Estimated by a model fitted to DFT

## 4H-SiC (space group P63mc), Re on Si's site next to Ti on Si's site
surrogate hybrid DFT (HSE06) results
association energy (Re_Si^2+ + Ti_Si^0 ⇌ (Re_Si–Ti_Si)^2+, positive if bound): 0.17 eV

## monoclinic HfO2 (space group P21/c), Zr on Hf's site next to interstitial Na
ML-estimated hybrid DFT (HSE06) results
association energy (Zr_Hf^0 + Na_i^0 ⇌ (Zr_Hf–Na_i)^0, positive if bound): 0.33 eV